Calculated results with some random noise added

crystal, symmetry, case, method, remark, result
aluminum nitride (AlN), -, "migration of the Sc_Al–v_Al pair, q = -3", approximate DFT-r2SCAN, -, migration barrier (within the (0 0 1) plane) 2.2 eV
polar orthorhombic hafnia, Pca2_1, F-Al pair (F_O–Al_Hf), approximate DFT-HSE06, -, transition level above valence band (+1/0) 0.51 eV
rhombohedral perovskite LAO, -, vacancy-F pair (v_O–F_O), approximate DFT-HSE06, -, transition level above valence band (+2/+1) 3.38 eV
4H-silicon carbide, -, vanadium atom occupying a Si lattice site paired with a Ga atom occupying a Si lattice site, approximate DFT-HSE06, -, binding energy (positive if they attract) (between neutral defects) 1.12 eV
monoclinic zirconium dioxide, P2_1/c, vacancy-Al pair (v_O–Al_Zr), approximate DFT-HSE06, -, transition level above valence band (+1/0) 4.45 eV
zinc(II) oxide (ZnO), -, S-N pair (S_O–N_O), approximate DFT-HSE06, N_O–S_O can rearrange into a lower defect, transition level below conduction band (+1/0) 2.08 eV
germanium (Ge), -, "migration of the N_Ge–v_Ge pair, q = -1", approximate DFT-r2SCAN, "At the lowest form or the saddle a carrier is only weakly bound, and spreads over much of the supercell", migration barrier (in all three dimensions) 2.6 eV
InGaZnO4, P2/m, "Mg on Zn's site next to interstitial O, an ordered alloy", approximate DFT-HSE06, -, binding energy (positive if they attract) (between neutral defects) 0.17 eV
indium(III) phosphide (InP), -, vacancy-Se pair (v_P–Se_P), approximate DFT-HSE06, the host may rearrange around Se_P–v_P(0), binding energy (positive if they attract) (Se_P(+1) + v_P(-1) → Se_P–v_P(0)) 0.18 eV
ordered Hf0.5Zr0.5O2, Pc, "Ga-C pair (Ga_Hf–C_O), ordered alloy phase", approximate DFT-HSE06, some electrons of Ga_Hf(-3) may be the host's own; the host may rearrange around Ga_Hf(-3), binding energy (positive if they attract) (Fermi level at the conduction band's bottom) -0.24 eV
2H-WS2, P63/mmc, C on S's site next to O on S's site, approximate DFT-HSE06, C_S–O_S(0) has its parts in two layers, binding energy (positive if they attract) (C_S(0) + O_S(0) → C_S–O_S(0)) 0.11 eV
hafnon (hafnium orthosilicate), -, La-Al pair (La_Hf–Al_Si), approximate DFT-HSE06, Al_Si–La_Hf can rearrange into a lower defect, binding energy (positive if they attract) (Al_Si(0) + La_Hf(+1) → Al_Si–La_Hf(+1)) 0.06 eV
beta-gallium(III) oxide, C2/m, Ti-S pair (Ti_Ga–S_O), approximate DFT-HSE06, -, transition level above valence band (+3/+1) 1.29 eV
gallium(III) arsenide (GaAs), -, "interstitial Ar diffusion, q = 0", approximate DFT-HSE06, -, migration barrier (in all three dimensions) 1.14 eV
alpha-aluminum oxide, -, Zr-Cl pair (Zr_Al–Cl_O), approximate DFT-HSE06, -, binding energy (positive if they attract) (Cl_O(+1) + Zr_Al(+1) → Cl_O–Zr_Al(+2)) -0.4 eV
garnet Y3Al5O12, Ia-3d, "interstitial Li diffusion, q = +1", approximate DFT-r2SCAN, -, migration barrier (in all three dimensions) 0.17 eV